Estimated by a model fitted to DFT

Ni$_{2}$Si(100) on a CoGe(001) substrate
functional: ML-predicted r2SCAN+rVV10
work of separation: 3.94 J m-2

NbTe$_{4}$(100) on a TmAu(110) substrate
functional: ML-predicted r2SCAN+rVV10
work of separation: 1.6 J m-2

LaInO$_{3}$(110) on a HfSiO$_{4}$(101) substrate
functional: ML-predicted r2SCAN+rVV10
work of separation: 1.68 J m-2

Sr$_{2}$NBr(0001) on an AgCuS(001) substrate
functional: ML-predicted r2SCAN+rVV10
work of separation: 1.05 J m-2

Ca(110) on a NaCl(110) substrate
functional: ML-predicted r2SCAN+rVV10
remark: this method failed a lab check: work of separation
work of separation: 0.75 J m-2

R-3m KHoS2(0001) on Pnnm RuSb2(101)
functional: ML-predicted r2SCAN+rVV10
work of separation: 0.34 J m-2

ZrMo$_{2}$(100) on a BaI$_{2}$(100) substrate
functional: ML-predicted r2SCAN+rVV10
remark: this method failed a lab check: work of separation
work of separation: 1.02 J m-2

Ce(111) on HfC(110)
functional: ML-predicted r2SCAN+rVV10
remark: this method has passed no lab check, and failed one on pairs that react
work of separation: 4.09 J m-2

KPrTe$_{2}$(0001) on a Sr$_{2}$NI(10$\bar{1}$4) substrate
functional: ML-predicted r2SCAN+rVV10
work of separation: 0.37 J m-2

CrO$_{2}$(110) on a Pb(111) substrate
functional: ML-predicted r2SCAN+rVV10
work of separation: 1.11 J m-2

CuAl(11$\bar{2}$) on a MoP(0001) substrate
functional: ML-predicted r2SCAN+rVV10
work of separation: 4.06 J m-2

LaCu$_{2}$(0001) on a Ti(10$\bar{1}$1) substrate
functional: ML-predicted r2SCAN+rVV10
work of separation: 3.63 J m-2

4H SiC(10$\bar{1}$0) on a MgBe$_{2}$N$_{2}$(0001) substrate
functional: ML-predicted r2SCAN+rVV10
work of separation: 2.75 J m-2

TaRu(110) on a hexagonal MoTe$_{2}$(0001) substrate
functional: ML-predicted r2SCAN+rVV10
remark: this method failed a lab check: work of separation
work of separation: 1.51 J m-2

P63/mmc Er(10-10) on Im-3m W(110)
functional: ML-predicted r2SCAN+rVV10
work of separation: 3.63 J m-2

SrAg$_{5}$(10$\bar{1}$0) on a Zr$_{3}$Al$_{3}$C$_{5}$(0001) substrate
functional: ML-predicted r2SCAN+rVV10
work of separation: 2.03 J m-2

Ba$_{2}$In$_{2}$O$_{5}$(100) on a BaSnO$_{3}$(110) substrate
functional: ML-predicted r2SCAN+rVV10
work of separation: 2.61 J m-2

P4/mmm TaRu(101) on P63/mmc Zr(10-10)
functional: ML-predicted r2SCAN+rVV10
work of separation: 4.13 J m-2

RuO$_{2}$(101) on a Co$_{2}$MnGe(100) substrate
functional: ML-predicted r2SCAN+rVV10
work of separation: 3.24 J m-2

CoAl(110) on TiB(210)
functional: ML-predicted r2SCAN+rVV10
remark: this method has passed no lab check, and failed one on pairs that react
work of separation: 4.46 J m-2

P2/c ScTaO4(010) on I4/mmm CsAuCl3(112)
functional: ML-predicted r2SCAN+rVV10
work of separation: 0.36 J m-2

Be(0001) on an Ag$_{3}$Sn(001) substrate
functional: ML-predicted r2SCAN+rVV10
work of separation: 1.7 J m-2

Cu$_{2}$HgSiSe$_{4}$(010) on a Si(111) substrate
functional: ML-predicted r2SCAN+rVV10
work of separation: 1.39 J m-2

Fm-3m ScSe(100) on P-3m1 SnS2(0001)
functional: ML-predicted r2SCAN+rVV10
remark: this method failed a lab check: work of separation
work of separation: 1.38 J m-2

cubic CdS(100) on a NdB$_{3}$O$_{6}$(10$\bar{1}$) substrate
functional: ML-predicted r2SCAN+rVV10
work of separation: 0.5 J m-2

HoTl(110) on a body-centered cubic W(100) substrate
functional: ML-predicted r2SCAN+rVV10
work of separation: 3.75 J m-2

I41/amd HfSiO4(110) on P63/mmc MoTe2(0001)
functional: ML-predicted r2SCAN+rVV10
work of separation: 0.32 J m-2

BP(110) on a Ca$_{3}$SiO(001) substrate
functional: ML-predicted r2SCAN+rVV10
work of separation: 1.21 J m-2

P-3m1 Hf2N2S(01-11) on C2/m MgMoO4(110)
functional: ML-predicted r2SCAN+rVV10
work of separation: 0.86 J m-2

Fm-3m Pb(111) on Pm-3m MgAu(110)
functional: ML-predicted r2SCAN+rVV10
work of separation: 1.32 J m-2

Sr(001) on MgF$_{2}$(101)
functional: ML-predicted r2SCAN+rVV10
remark: this method failed a lab check: a work of adhesion's change between two substrates
work of separation: 0.54 J m-2

SrTe(100) on a BaS$_{3}$(001) substrate
functional: ML-predicted r2SCAN+rVV10
work of separation: 0.43 J m-2